Learned estimates of DFT results (not calculations):

We ran ML-DFT (r2SCAN) on Ti3Co2Ga4 [Pm-3m] and found that its Fermi-surface rms average of vF is 1.96 ×10⁵ m/s.
When Cs2LiGa3F12 [#166] is calculated with ML-DFT (r2SCAN), the hole eff. mass (ab plane) is 13.9 m0.